We used a machine-learned model to estimate what the named method would give for every value below; these are not calculations or measurements. Some random noise has been added.

If surrogate HSE06 is used for phosphorus at a site normally held by S as a nearest neighbour of an added gold atom on top of the layer in 1L-WS2, the resulting pairing energy (isolated neutral defects minus neutral pair, positive if bound) is 1.94 eV.
What does surrogate HSE06 give for the association energy for neutral defects (isolated defects minus complex) of a magnesium atom occupying a gallium lattice site adjacent to an indium vacancy defect in CuAu-type In₀.₅Ga₀.₅As (ordered alloy structure)? 0.3 eV.
System: interstitial B next to interstitial Cl in ZnTe (F-43m); functional: surrogate HSE06; Eb for neutral pair from neutral constituents (> 0 is attractive): 2.9 eV.
In the surrogate HSE06 description of Hf substituting for Zr next to the Al interstitial in zircon (ZrSiO₄), the binding energy (positive if they attract) (between neutral defects) is 0.6 eV.
Going by surrogate HSE06, the binding energy of the complex (positive = bound) for neutral pair from neutral constituents for a molybdenum interstitial defect paired with a carbon atom occupying an oxygen lattice site in C-type Sc$_{2}$O$_{3}$ should be about 5.5 eV.
Q: What is the surrogate HSE06 E$_{b}$ for neutral defects (> 0 is attractive) for Br on P's site next to interstitial Na in zinc-blende GaP (F-43m)? A: about 0.6 eV.
Property: Eb (positive means attraction) for neutral defects; system: a hafnium interstitial defect adjacent to a scandium interstitial defect in B4 zinc(II) oxide; surrogate HSE06 value: -0.5 eV.
Surrogate HSE06 pair binding energy (> 0 is attractive) for neutral defects for the As(Si)–Sb(C) center in zinc-blende silicon carbide: 1.12 eV.
Surrogate HSE06 puts the binding energy (positive if they attract) (between neutral defects) for C on O's site next to interstitial Na in theta-Al2O3 (C2/m) at 3.4 eV.
In the case of the complex formed by Sn on the Zn site and vanadium at an interstitial site in cubic ZnTe, the binding energy (neutral defects, energy cost of separating the pair) from surrogate HSE06 is 0.6 eV.
Turning to the Te-Co pair (Te_C–Coᵢ) in 3C-SiC (#216), the surrogate HSE06 binding energy of the complex (energy released on pairing) for neutral defects amounts to -0.22 eV.
As for B on W's site next to interstitial Pt in 2H-WSe2 (P63/mmc), the binding energy (positive if bound) for neutral pair from neutral constituents with surrogate HSE06 comes out at 3.3 eV.
